Machine-learning estimates, not calculations

Bi3Se4(0001) (R-3m) deposited on Y3Ge5(010) (Fdd2); ML-estimated r²SCAN+rVV10; work of separation 1.33 J/m²
Zr3Te(100) (I-4) deposited on Si3Ge(110) (P-4m2) [diamond structure (100)]; ML-estimated r²SCAN+rVV10 (remark: this method failed a lab check: work of separation); work of separation 3.34 J/m²
ruthenium diselenide (100) (Pa-3) deposited on xenon(110) (Fm-3m); ML-estimated r²SCAN+rVV10; work of separation 0.23 J/m²
VRh3(110) (Pm-3m) deposited on magnesium oxide (100) (Fm-3m); ML-estimated r²SCAN+rVV10 (remark: this method failed a lab check: work of separation); work of separation 1.23 J/m²